Within ML-r2SCAN+rVV10 with HSE06 band edges, the ZrN (100)–monolayer SnO interface (remark: this method failed a lab check) is found to have an electron barrier of 1.14 eV.
glassy SiYON (22.4 at.% Si, 16.2 at.% Y, 46.1 at.% O and 15.4 at.% N) was studied in ML-r2SCAN with HSE06's shift (remark: a learned potential made the glass; this method failed a lab check), where its predicted Tauc gap equals 4.91 eV.